Machine-learning estimates, not calculations

4H-silicon carbide (P6₃mc, no. 186), Lu(Si)-Oᵢ pair by surrogate DFT-HSE06 (remark: shallow levels aren't counted) => (0/−) thermodynamic transition level above the valence band edge 1.21 eV
aluminum nitride (AlN), Ge(Al)-Beᵢ pair by ML-DFT-HSE06 (remark: shallow levels aren't counted) => (+/−) thermodynamic transition level above the valence band edge 4.6 eV
hexagonal lanthanum oxide (P-3m1, no. 164), Li(La)-N(O) pair by ML-predicted DFT-HSE06 (remark: shallow levels aren't counted) => (0/2−) thermodynamic transition level above the valence band edge 2.57 eV
2H-molybdenum disulfide (P6₃/mmc, no. 194), As(S)-Zr(Mo) pair by surrogate DFT-HSE06 (remark: shallow levels aren't counted) => (−/2−) thermodynamic transition level above the valence band edge 0.6 eV
zinc-blende ZnS (F-43m), Mg on Zn's site next to Sn on Zn's site by ML-estimated DFT-HSE06 (remark: shallow levels aren't counted) => (2+/0) thermodynamic transition level above the valence band edge 1.93 eV
baddeleyite-type hafnium oxide, La(Hf)-Naᵢ pair by ML-estimated DFT-HSE06 (remark: shallow levels aren't counted) => (+/0) thermodynamic transition level above the valence band edge 0.59 eV
alpha-quartz germanium dioxide, Clᵢ-Cuᵢ pair by surrogate DFT-HSE06 (remark: shallow levels aren't counted) => (+/0) thermodynamic transition level above the valence band edge 2.79 eV
zircon-type hafnium silicate, Na(Hf)-P(Si) pair by surrogate DFT-HSE06 (remark: shallow levels aren't counted) => (0/2−) thermodynamic transition level above the valence band edge 1.34 eV
boron nitride (BN) (F-43m, no. 216), Be(B)-Coᵢ pair by ML-DFT-HSE06 (remark: shallow levels aren't counted) => (+/0) thermodynamic transition level above the valence band edge 2.67 eV
aluminum arsenide (AlAs), Lu(Al)-Na(Al) pair by ML-predicted DFT-HSE06 (remark: shallow levels aren't counted) => (0/−) thermodynamic transition level above the valence band edge 0.52 eV
indium phosphide (InP), N(P)-Clᵢ pair by estimated DFT-HSE06 (remark: shallow levels aren't counted) => (+/−) thermodynamic transition level above the valence band edge 0.95 eV
HZO (HfZrO₄) (Pc, no. 7), Mg(Hf)-Nᵢ pair, ordered alloy structure by ML-predicted DFT-HSE06 (remark: shallow levels aren't counted) => (0/−) thermodynamic transition level above the valence band edge 2.66 eV
rutile tin dioxide (P4₂/mnm, no. 136), Sb(Sn)-Clᵢ pair by surrogate DFT-HSE06 (remark: shallow levels aren't counted) => (2+/+) thermodynamic transition level above the valence band edge 2.83 eV
gallium arsenide (GaAs), N(As)-Clᵢ pair by estimated DFT-HSE06 (remark: shallow levels aren't counted) => (0/−) thermodynamic transition level above the valence band edge 0.79 eV
β-gallium oxide, Mn(Ga)-Liᵢ pair by ML-predicted DFT-HSE06 (remark: shallow levels aren't counted) => (2+/+) thermodynamic transition level above the valence band edge 1.26 eV
CuAu-I ordered InGaAs₂, N(As)-Crᵢ pair, ordered alloy structure by estimated DFT-HSE06 (remark: shallow levels aren't counted) => (2+/+) thermodynamic transition level above the valence band edge 0.02 eV
bixbyite scandium oxide, Sb(Sc)-Oᵢ pair by ML-DFT-HSE06 (remark: shallow levels aren't counted) => (2+/0) thermodynamic transition level above the valence band edge 1.66 eV
quartz (silica) (P3₂21, no. 154), N(O)-Te(O) pair by estimated DFT-HSE06 (remark: shallow levels aren't counted) => (+/0) thermodynamic transition level above the valence band edge 3.2 eV
bixbyite In2O3 (Ia-3), P on In's site next to S on O's site by surrogate DFT-HSE06 (remark: shallow levels aren't counted) => (4+/2+) thermodynamic transition level above the valence band edge 1.18 eV
alpha-alumina (R-3c, no. 167), Be(Al)-Crᵢ pair by estimated DFT-HSE06 (remark: shallow levels aren't counted) => (2+/+) thermodynamic transition level above the valence band edge 2.28 eV
alpha-tin monoxide, Cl(O)-Mo(Sn) pair by ML-DFT-HSE06 (remark: shallow levels aren't counted) => (2+/+) thermodynamic transition level above the valence band edge 0.14 eV
cubic calcium fluoride, In(Ca)-Mn(Ca) pair by ML-estimated DFT-HSE06 (remark: shallow levels aren't counted) => (2+/+) thermodynamic transition level above the valence band edge 2.99 eV
cubic diamond (carbon), Ge(C)-Kᵢ pair by ML-DFT-HSE06 (remark: shallow levels aren't counted) => (+/−) thermodynamic transition level above the valence band edge 5.26 eV
Si2N2O (Cmc21), Ge on Si's site next to interstitial O by ML-estimated DFT-HSE06 (remark: shallow levels aren't counted) => (2−/4−) thermodynamic transition level above the valence band edge 6.23 eV